CaFeRuP2 (I-4m2) | ML-HSE06 | predicted band gap: 0.00 eV
MgPd2Sn2 (P-3m1), (10-10) facet | ML-r2SCAN | surface energy: 0.93 J/m²
Co6Zn5In (P2/m) | ML-PBEsol | phonon-limited resistivity at 300 K: 14.3 μΩ cm
RbMg2IrO6 (P2_1/c), neutral O vacancy defect (Vac_O), O-rich | ML-r2SCAN | formation energy: 0.75 eV
ScMnTe3W2 (P2) | ML-r2SCAN | plasma frequency: 1.24 eV
YRh3As2 (C2/m) | ML-r2SCAN | shear modulus: 70 GPa
NaInGe2O6 (C2/c) | ML-r2SCAN (remark: without LO-TO splitting) | highest zone-center phonon: 892 cm⁻¹
RhPdBi6 (C2/m) | ML-r²SCAN+rVV10 | bulk modulus: 71 GPa
Bi2SiO4Se (P4/mmm) | ML-r2SCAN | bulk modulus: 108 GPa
Zn4TeSe3 (R3m), Mn on Zn's site | ML-r²SCAN+rVV10 with HSE06 band edges (remark: further charges may be stable) | transition level above valence band (+1/0): 0.01 eV
In4GaTe2Se (P2/m) | ML-r2SCAN | plasma frequency: 4.82 eV
copper magnesium tin sulfide (P-42m) | ML-HSE06 + spin-orbit coupling | hole mass: 0.96 m_e
Sr6GeO8 (Fm-3m) | ML-r2SCAN | formation energy: -2.72 eV per atom
MoNi3/CdZnTe2(110) | ML-r2SCAN | interface energy: 1.19 J/m²
LaCu5W7 (Imm2) | ML-r2SCAN | formation energy: 0.13 eV per atom
InNi4Al8 (I4/mmm) | ML-r2SCAN | bulk modulus: 133 GPa